Compound, Space group, Case, Theory, Result
tetragonal Zr4Co, I4/m, -, ML-DFT-r2SCAN, plasma frequency 3.55 eV
orthorhombic NiTi11O24, C222, -, ML-r²SCAN+U, hole effective mass mp* 4.3 mₑ
tetragonal lead, I4_1/amd, -, ML-DFT-r2SCAN, bulk resistivity at room temperature 23.9 μΩ cm
tetragonal Mn4Ga3, I4/mmm, (001)-oriented surface, ML-DFT-r2SCAN, work function 4.18 eV